## I41/amd TbAsO4(100) on P-3m1 HfS2(0001)
ML-r2SCAN+rVV10 with HSE06 band edges results
remark: 4f levels left out
barrier height for holes going from TbAsO₄ to HfS₂: -2.1 eV

## Pnma PrScO₃(101)/F4̄3m GaSb(110) junction
ML-r2SCAN+rVV10 with HSE06 band edges results
remark: 4f levels left out
barrier height for holes going from PrScO₃ to GaSb: -3.1 eV

## F4̄3m CuBr(110)/Pm3̄m SrTiO₃(100) junction, lattice match 2
ML-r2SCAN+rVV10 with HSE06 band edges results
barrier height for holes going from CuBr to SrTiO₃: 1.7 eV

## Fd3̄m Ca₂Ta₂O₇(110)/P4₂/nmc Zn₃P₂(001) junction
ML-r2SCAN+rVV10 with HSE06 band edges results
barrier height for holes going from Ca₂Ta₂O₇ to Zn₃P₂: -2.7 eV

## F4̄3m LiAlSi(110)/Pnnm FeSe₂(001) junction
ML-r2SCAN+rVV10 with HSE06 band edges results
barrier height for holes going from LiAlSi to FeSe₂: 0.7 eV

## Pnma BaSi₂O₅(100)/Cmce P(010) junction
ML-r2SCAN+rVV10 with HSE06 band edges results
barrier height for holes going from BaSi₂O₅ to P: -1.6 eV

## F4̄3m BeSe(110)/Pm3̄m BaSnO₃(100) junction
ML-r2SCAN+rVV10 with HSE06 band edges results
barrier height for holes going from BeSe to BaSnO₃: 1.7 eV

## P2₁/m ZrSe₃(001)/P6₃/mmc InGaO₃(112̄0) junction
ML-r2SCAN+rVV10 with HSE06 band edges results
barrier height for holes going from ZrSe₃ to InGaO₃: 0.7 eV